At the ML model of the study of adsorption in HSE06+D4 (starting from r2SCAN's structures) level, Mg3Pt6HgTh2 (10-11) (#143) shows a HSE06-D4 adsorption energy of H2O of -0.9 eV.
At the ML-r2SCAN level, NbNi3 (#59) shows a ρ(300 K) of 24 uOhm cm.